Estimated by a model fitted to DFT

ML-r2SCAN+rVV10 gives Pm-3m YAg(111) on F-43m GaSb(111)A (remark: this method failed a lab check: work of separation) a work of separation of 2.2 J/m².

ML-r2SCAN+rVV10 gives R-3m CsICl2(10-11) on F-43m ScNiBi(110) a work of separation of 2.04 J/m².

ML-r2SCAN+rVV10 gives the NiB(110) [Cmcm]/ScSe(100) [Fm-3m] interface a work of separation of 2.6 J/m².

ML-r2SCAN+rVV10 gives the Sb2S3(100) [Pnma]/Mg2Si(111) [Fm-3m] interface a work of separation of 0.53 J/m².

ML-r2SCAN+rVV10 predicts that the C(111) [Fd-3m]/InP(111)B [F-43m] interface has a work of separation of 1.08 J/m².

ML-r2SCAN+rVV10 gives Fm-3m CoSi2(111) on P-3m1 Ba5Ta4O15(0001) (remark: this method failed a lab check: work of separation) a work of separation of 0.57 J/m².

ML-r2SCAN+rVV10 predicts that the Nb2Se(001) [C2/m]/SrIn2P2(0001) [P63/mmc] interface (remark: this method failed a lab check: work of separation) has a work of separation of 1.1 J/m².

ML-r2SCAN+rVV10 gives the CuTe(001) [Pmmn]/Hf3AlN(001) [Cmcm] interface a work of separation of 1.69 J/m².

ML-r2SCAN+rVV10 predicts that the Hf2Ge(101) [I4/mcm]/Na2Se(111) [Fm-3m] interface (remark: this method failed a lab check: work of separation) has a work of separation of 0.72 J/m².

ML-r2SCAN+rVV10 predicts that the Pd2Si(10-10) [P-62m]/ZnSiO3(110) [C2/c] interface (remark: this method failed a lab check: work of separation) has a work of separation of 1.51 J/m².

ML-r2SCAN+rVV10 predicts that the TiRu(100) [Pm-3m]/Sn(100) [I41/amd] interface has a work of separation of 3.86 J/m².

ML-r2SCAN+rVV10 gives the Ti3AlC(100) [Pm-3m]/Zr2Si(001) [I4/mcm] interface a work of separation of 3.8 J/m².

ML-r2SCAN+rVV10 predicts that the PrPt2(100) [Fd-3m]/Ti3AlC(110) [Pm-3m] interface has a work of separation of 4.03 J/m².

ML-r2SCAN+rVV10 predicts that Pbam Ru5Si3(010) on Cmcm Nb2B3(010) has a work of separation of 4.79 J/m².

ML-r2SCAN+rVV10 gives the Nb3Au(100) [Pm-3n]/Sb2Te3(0001) [R-3m] interface (remark: this method failed a lab check: work of separation) a work of separation of 2.37 J/m².

ML-r2SCAN+rVV10 predicts that the CoAl(110) [Pm-3m]/CsCuO(100) [Cmcm] interface (remark: this method failed a lab check: work of separation) has a work of separation of 0.91 J/m².

ML-r2SCAN+rVV10 gives the Hf2Si(211) [I4/mcm]/CaIn2P2(0001) [P63/mmc] interface (remark: this method failed a lab check: work of separation) a work of separation of 2.28 J/m².

ML-r2SCAN+rVV10 gives the Pa(110) [I4/mmm]/MgGeN2(010) [Pna21] interface (remark: this method failed a lab check: work of separation) a work of separation of 3.43 J/m².

ML-r2SCAN+rVV10 gives the Na(111) [Im-3m]/CsF(100) [Fm-3m] interface (remark: this method failed a lab check: work of separation) a work of separation of 0.32 J/m².

ML-r2SCAN+rVV10 predicts that the BaZnF4(010) [Cmc21]/SrBi2O4(100) [C2/m] interface has a work of separation of 0.45 J/m².

ML-r2SCAN+rVV10 predicts that the Ag(100) [Fm-3m]/Mo2N(100) [I41/amd] interface has a work of separation of 2.64 J/m².

ML-r2SCAN+rVV10 predicts that the Fe(110) [Im-3m]/Cu6Sn5(001) [C2/c] interface has a work of separation of 2.79 J/m².

ML-r2SCAN+rVV10 gives the AgCu2PS4(010) [Pmn21]/CsICl2(01-12) [R-3m] interface a work of separation of 0.29 J/m².

ML-r2SCAN+rVV10 predicts that the In(101) [I4/mmm]/NdSF(001) [P4/nmm] interface (remark: this method failed a lab check: work of separation) has a work of separation of 0.56 J/m².

ML-r2SCAN+rVV10 predicts that rock salt-structured VC(001) with a Pt3Sn(111) overlayer (remark: this method has passed no lab check, and failed one on pairs that react) has a work of separation of 2.11 J/m².

ML-r2SCAN+rVV10 predicts that Ca-terminated orthorhombic perovskite-structured CaTiO3(010) with a Rh(111) overlayer (remark: this method failed a lab check: a work of adhesion's change between two substrates) has a work of separation of 1.22 J/m².

ML-r2SCAN+rVV10 gives Fm-3m MgO(100) on P-3m1 CaMg2As2(10-11) a work of separation of 0.52 J/m².

ML-r2SCAN+rVV10 gives the Ba2ZnN2(101) [I4/mmm]/PtS(100) [P42/mmc] interface a work of separation of 1.78 J/m².

ML-r2SCAN+rVV10 predicts that Fd-3m HfMo2(100) on P4/mmm TaRu(111) has a work of separation of 5.2 J/m².

ML-r2SCAN+rVV10 predicts that the Zn(0001) [P63/mmc]/RuO2(110) [P42/mnm] interface has a work of separation of 1.57 J/m².

ML-r2SCAN+rVV10 predicts that the PtSi(100) [Pnma]/BaTiO3(100) [P4mm] interface (remark: this method failed a lab check: work of separation) has a work of separation of 2.01 J/m².

ML-r2SCAN+rVV10 predicts that the HoHg(111) [Pm-3m]/NiSb(0001) [P63/mmc] interface has a work of separation of 3.12 J/m².